Calculated results with some random noise added

approximate HSE06 run on monoclinic HfO2 in P21/c, La on Hf's site next to S on O's site (remark: La_Hf–S_O(+5) may not be converged; the host may rearrange around La_Hf–S_O(+3); the host may rearrange around La_Hf–S_O(+5); a level of La_Hf–S_O may be missing) finished: (5+/3+) level relative to the valence band maximum = 1.24 eV